# A fitted model's guesses for known or invented materials (not calculations)

Hf₄ZrC₄N [C2/m, #12], neutral vacancy on the C sublattice, C-rich by ML-r2SCAN meta-GGA → E_f 1.82 eV
Zr [Pm-3n, #223], calcium dissolved at low concentration by ML-r2SCAN meta-GGA → heat of solution with respect to the pure elemental solute 1.04 eV